Estimates, from a fitted model

For each compound: ML-estimated mean atomic volume [Å³]; ML-estimated melting point [K]; ML-estimated bulk modulus [gigapascals]; ML-estimated thermal conductivity [W/mK]
MoNaBO5: 12.3, 1015, 49, 2.70
HgSeBr: 29, 625, 20, 0.488
R-3m CsPt2Se3: 28, 1150, 25, 1.66
hexagonal BeAs4Pt6 (P-6m2): 15.6, 1231, 180, 9.3
Ni2Ti2Br: 15.7, 1469, 90, 4.22
Dy4Si2Se3O7: 15.2, 1899, 120, 2.41
CrRb2H2O3F4: 15.2, 542, 20, 0.91
DyNaSe3Zn: 25, 1353, 37, 1.29
Ta3Co5B2: 11.5, 1900, 280, 8.1
SiSb0.99O0.01: 27, 887, 33, 10.3
PdCs2Br4Cl2: 32, 639, 12, 0.58
monoclinic La2Cl3 (C2/m): 29, 1230, 35, 2.02
Au4Ru3In6Ca3Sr3: 24, 1168, 68, 13.2
In2Ba6KS8Br3: 29, 1430, 34, 0.72
cubic Ni3Lu4EuO12 (Im-3): 11.2, 1856, 180, 2.84
Ag4Se3Tl: 23, 875, 42, 0.455